Panel (b): TeSbI₅, room-temperature ML-estimated highest optical mode frequency 174 cm⁻¹.

the silver neodymium vanadium oxide Ag₃NdV₂O₈ sample notes — ML-estimated highest phonon frequency should be 26 THz.

The ML-estimated maximum zone-centre phonon frequency of the potassium nickel iron fluoride KNiFeF₆ is 580 cm-1.

# ML-estimated highest phonon frequency of K2MoI6: 210 cm-1

Li₂TeF₆'s ML-estimated highest phonon frequency is 600 cm-1.